Estimates for ideal, clean interfaces

[estimated r²SCAN+rVV10] WC(10-10) deposited on ZrB12(110): work of separation = 4.2 J/m²
[estimated r²SCAN+rVV10] Nb3Au(100) deposited on Sr(0001): work of separation = 2.2 J/m²
[estimated r²SCAN+rVV10] ScPd3(111) deposited on tetragonal YSi2(001): work of separation = 3 J/m²
[estimated r²SCAN+rVV10] Ta2C(01-11) deposited on hexagonal La(0001): work of separation = 2.6 J/m²
[estimated r²SCAN+rVV10] CoPt(100) deposited on LaNi2(100): work of separation = 3.7 J/m²
[estimated r²SCAN+rVV10] LaPd3(111) deposited on CoSi2(111): work of separation = 2.6 J/m²
[estimated r²SCAN+rVV10] Ta(110) coating on ZrC(001) (remark: this method has passed no lab check, and failed one on pairs that react): work of separation = 3.5 J/m²
[estimated r²SCAN+rVV10] Ir3Si(001) deposited on YCu5(10-10): work of separation = 4.4 J/m²
[estimated r²SCAN+rVV10] Fm-3m Pd(111) on P6/mmm HfB2(0001): work of separation = 5.8 J/m²
[estimated r²SCAN+rVV10] PrH2(111) deposited on SnF3(111) (remark: this method failed a lab check: work of separation): work of separation = 1.3 J/m²
[estimated r²SCAN+rVV10] Pm-3m TiRu(110) on R-3m CdCN2(11-20) (remark: this method failed a lab check: work of separation): work of separation = 2.1 J/m²
[estimated r²SCAN+rVV10] CoF2(101) deposited on Te(10-10): work of separation = 0.3 J/m²
[estimated r²SCAN+rVV10] I4/mmm Th2N2Te(103) on Immm RbO(011): work of separation = 0.5 J/m²
[estimated r²SCAN+rVV10] SnO2(110) deposited on GaO2H(100): work of separation = 1.2 J/m²
[estimated r²SCAN+rVV10] Ga3PO7(11-20) deposited on KBr(100): work of separation = 1.1 J/m²
[estimated r²SCAN+rVV10] Fm-3m ScSb(100) on R-3m BaTiF6(11-20) (remark: this method failed a lab check: work of separation): work of separation = 0.4 J/m²
[estimated r²SCAN+rVV10] Na2PtO2(011) deposited on Cu2ZnSiS4(110): work of separation = 0.5 J/m²
[estimated r²SCAN+rVV10] Fm-3m Ac(100) on Pm-3n Nb3Au(100): work of separation = 2.7 J/m²
[estimated r²SCAN+rVV10] Al(111) on CaO(110) (rock salt structure) (remark: this method failed a lab check: a work of adhesion's change between two substrates): work of separation = 1.7 J/m²
[estimated r²SCAN+rVV10] ScB2(11-20) deposited on LaOF(101) (remark: this method failed a lab check: work of separation): work of separation = 1.4 J/m²
[estimated r²SCAN+rVV10] Im-3m W(110) on Cmcm Fe3Al2Si4(001): work of separation = 4.4 J/m²
[estimated r²SCAN+rVV10] SrZn2P2(0001) deposited on HfS3(001): work of separation = 0.4 J/m²
[estimated r²SCAN+rVV10] Mo3Ga(110) deposited on hexagonal Co(0001): work of separation = 4.3 J/m²
[estimated r²SCAN+rVV10] F-43m YNiBi(110) on Fm-3m CdO(100): work of separation = 1.7 J/m²